Estimates for ideal, clean interfaces

{"compound": "P6_3/m Nb3S4 (10-10)/Fm-3m diiridium phosphide (110)", "method": "estimated r2SCAN+rVV10", "W_sep [J m⁻²]": 2.14}
{"compound": "Pm-3m YZn(110) on Fm-3m SnF3(110)", "method": "estimated r2SCAN+rVV10", "remark": "this method failed a lab check: work of separation", "W_sep [J m⁻²]": 2.5}
{"compound": "I4_1/amd hafnium silicate (100)/P-3m1 magnesium bromide (0001)", "method": "estimated r2SCAN+rVV10", "W_sep [J m⁻²]": 0.21}
{"compound": "P4/mmm CoPt (100)/I4/mmm krypton difluoride (101)", "method": "estimated r2SCAN+rVV10", "remark": "this method failed a lab check: work of separation", "W_sep [J m⁻²]": 3.81}
{"compound": "P-31c Ti3O(10-10) on R-3c Al2O3(01-12)", "method": "estimated r2SCAN+rVV10", "remark": "this method failed a lab check: work of separation", "W_sep [J m⁻²]": 2.71}
{"compound": "Pm-3m lanthanum aluminate (110)/R-3c gallium oxide (01-12)", "method": "estimated r2SCAN+rVV10", "W_sep [J m⁻²]": 1.43}
{"compound": "Pm-3m PrCd (100)/P-3m1 MgO2H2 (0001)", "method": "estimated r2SCAN+rVV10", "remark": "this method failed a lab check: work of separation", "W_sep [J m⁻²]": 0.57}
{"compound": "P63/mmc Dy(10-10) on P63/mmc Be(0001)", "method": "estimated r2SCAN+rVV10", "W_sep [J m⁻²]": 2.75}
{"compound": "P-62m SrAs(10-10) on P31c Ge3N4(10-10)", "method": "estimated r2SCAN+rVV10", "W_sep [J m⁻²]": 2.94}
{"compound": "Im-3m lithium (110)/Pm-3m lead titanate (100)", "method": "estimated r2SCAN+rVV10", "remark": "this method failed a lab check: work of separation", "W_sep [J m⁻²]": 1.92}
{"compound": "P6_3/mcm Sc5Ge3 (10-10)/P4_2/mnm tin dioxide (100)", "method": "estimated r2SCAN+rVV10", "remark": "this method failed a lab check: work of separation", "W_sep [J m⁻²]": 5.12}
{"compound": "Fm-3m potassium sulfide (110)/Pbca hafnium oxide (010)", "method": "estimated r2SCAN+rVV10", "W_sep [J m⁻²]": 0.87}
{"compound": "P63/mmc Lu(10-10) on R-3c PrAlO3(01-12)", "method": "estimated r2SCAN+rVV10", "remark": "this method failed a lab check: work of separation", "W_sep [J m⁻²]": 2.24}
{"compound": "Pnma palladium monosilicide (111)/P6_3/mmc AuSn (10-11)", "method": "estimated r2SCAN+rVV10", "W_sep [J m⁻²]": 1.89}
{"compound": "cerium (001) on andalusite-structured Al2SiO5 (001)", "method": "estimated r2SCAN+rVV10", "remark": "this method failed a lab check: a work of adhesion's change between two substrates", "W_sep [J m⁻²]": 2.06}
{"compound": "Fm-3m zirconium nitride (100)/Pm-3m FeNi3 (100)", "method": "estimated r2SCAN+rVV10", "W_sep [J m⁻²]": 3.09}
{"compound": "Pm-3n Nb3Te (100)/C222_1 Y3TaO7 (010)", "method": "estimated r2SCAN+rVV10", "remark": "this method failed a lab check: work of separation", "W_sep [J m⁻²]": 1.52}
{"compound": "Fd-3m HfW2 (111)/Fm-3m rubidium telluride (111)", "method": "estimated r2SCAN+rVV10", "remark": "this method failed a lab check: work of separation", "W_sep [J m⁻²]": 0.84}
{"compound": "I4/mcm Hf2Ge(101) on Fm-3m CaSe(100)", "method": "estimated r2SCAN+rVV10", "remark": "this method failed a lab check: work of separation", "W_sep [J m⁻²]": 1.06}
{"compound": "Fddd titanium disilicide (111)/Pnma titanium monosilicide (210)", "method": "estimated r2SCAN+rVV10", "W_sep [J m⁻²]": 2.71}
{"compound": "Pm-3n niobium-germanium (111)/P2_1/m vanadium pentoxide (001)", "method": "estimated r2SCAN+rVV10", "remark": "this method failed a lab check: work of separation", "W_sep [J m⁻²]": 3.89}
{"compound": "antimony (0001) on rock salt-structured hafnium nitride (001)", "method": "estimated r2SCAN+rVV10", "remark": "this method has passed no lab check, and failed one on pairs that react", "W_sep [J m⁻²]": 1.24}
{"compound": "Cmcm silver copper sulfide (110)/I4/mmm strontium orthotitanate (001)", "method": "estimated r2SCAN+rVV10", "W_sep [J m⁻²]": 0.89}
{"compound": "P-3m1 tin disulfide (0001)/R-3m strontium cyanamide (11-20)", "method": "estimated r2SCAN+rVV10", "W_sep [J m⁻²]": 0.39}
{"compound": "I4/mcm Hf2Ge (112)/Pnma Cr3C (010)", "method": "estimated r2SCAN+rVV10", "W_sep [J m⁻²]": 5.17}
{"compound": "Ccce AuSn4(010) on I-42d CuInS2(110)", "method": "estimated r2SCAN+rVV10", "remark": "this method failed a lab check: work of separation", "W_sep [J m⁻²]": 0.65}
{"compound": "Pnma IrSi(011) on P4/mmm FePd(101)", "method": "estimated r2SCAN+rVV10", "W_sep [J m⁻²]": 3.11}
{"compound": "Fm-3m copper (111)/P-3m1 hafnium ditelluride (0001)", "method": "estimated r2SCAN+rVV10", "W_sep [J m⁻²]": 1.05}
{"compound": "P-3m1 CaMg2Bi2 (0001)/Cmc2_1 disilicon dinitride oxide (110)", "method": "estimated r2SCAN+rVV10", "W_sep [J m⁻²]": 1.43}
{"compound": "molybdenum (110) on orthorhombic perovskite-structured calcium zirconate (001)", "method": "estimated r2SCAN+rVV10", "remark": "this method failed a lab check: a work of adhesion's change between two substrates", "W_sep [J m⁻²]": 2}
{"compound": "P4_2/mnm germanium dioxide (110)/Fm-3m lead telluride (110)", "method": "estimated r2SCAN+rVV10", "W_sep [J m⁻²]": 0.68}
{"compound": "P6_3/mcm Ta5N6 (0001)/P4/mmm CoPt (001)", "method": "estimated r2SCAN+rVV10", "W_sep [J m⁻²]": 2.91}